Surrogate-model predictions

ML-r2SCAN meta-GGA run on zinc telluride, Nb interstitial migration, q = +3 finished: migration barrier = 1.4 eV
ML-predicted r2SCAN meta-GGA run on Si [Fd-3m], Al migration by the interstitial mechanism, diamond-cubic, charge 0 finished: migration barrier = 1.31 eV
estimated r2SCAN meta-GGA run on gallium(III) antimonide, Mn–vacancy pair moving on the Ga sublattice, q = -2 finished: migration barrier = 1.58 eV
estimated r2SCAN meta-GGA run on rhombohedral lithium metatantalate, Bi interstitial migration, q = +5 finished: migration barrier = 3.83 eV
estimated r2SCAN meta-GGA run on GeO2 [P42/mnm], Lu migration by the interstitial mechanism, rutile, charge +1 finished: migration barrier = 1.95 eV
surrogate r2SCAN meta-GGA run on SiC [F-43m], As migration by the interstitial mechanism, 3C, charge +3 finished: migration barrier = 3.3 eV
ML-r2SCAN meta-GGA run on zircon-type hafnium(IV) silicate, S interstitial migration, q = 0 finished: migration barrier = 0.52 eV
surrogate r2SCAN meta-GGA run on hexagonal lanthanum sesquioxide, I–vacancy pair moving on the O sublattice, q = +1 finished: migration barrier = 2.96 eV
ML-predicted r2SCAN meta-GGA run on bulk 2H-tungsten(IV) sulfide, Ca interstitial migration, q = +2 finished: migration barrier = 1.4 eV
estimated r2SCAN meta-GGA run on indium monophosphide, Ge interstitial migration, q = +1 finished: migration barrier = 0.97 eV
ML-r2SCAN meta-GGA run on hexagonal boron nitride, Lu interstitial migration, q = +1 finished: migration barrier = 0.34 eV
surrogate r2SCAN meta-GGA run on monoclinic hafnium(IV) oxide, Br interstitial migration, q = +3 finished: migration barrier = 2.4 eV
ML-HSE06 hybrid DFT run on θ-aluminum(III) oxide, W interstitial migration, q = +3 finished: migration barrier = 1.68 eV
ML-r2SCAN meta-GGA run on rhombohedral lanthanum aluminium oxide, I interstitial migration, q = +1 finished: migration barrier = 1.38 eV
estimated HSE06 hybrid DFT run on β-gallium sesquioxide, Si interstitial migration, q = +2 finished: migration barrier = 1.06 eV
ML-estimated r2SCAN meta-GGA run on Y3Al5O12 [Ia-3d], N migration by the interstitial mechanism, garnet, charge +1 finished: migration barrier = 1.22 eV
ML-predicted r2SCAN meta-GGA run on C54 titanium disilicide, Re–vacancy pair moving on the Si sublattice finished: migration barrier = 1.93 eV
ML-HSE06 hybrid DFT run on gallium monoarsenide, Li–vacancy pair moving on the Ga sublattice, q = -5 finished: migration barrier = 1.84 eV
ML-r2SCAN meta-GGA run on CdTe [F-43m], Mo migration by the interstitial mechanism, zinc-blende, charge +1 finished: migration barrier = 0.75 eV
estimated r2SCAN meta-GGA run on orthorhombic disilicon dinitride oxide, Lu interstitial migration, q = +1 finished: migration barrier = 1.09 eV
surrogate r2SCAN meta-GGA run on Y2O3 [Ia-3], P migration by the interstitial mechanism, bixbyite, charge -1 finished: migration barrier = 1.31 eV
ML-r2SCAN meta-GGA run on aluminium, Li–vacancy pair moving on the Al sublattice finished: migration barrier = 0.78 eV
ML-estimated r2SCAN meta-GGA run on cuprite red copper oxide, S interstitial migration, q = 0 finished: migration barrier = 0.52 eV
ML-predicted HSE06 hybrid DFT run on zinc monoxide, Mo interstitial migration, q = +1 finished: migration barrier = 0.93 eV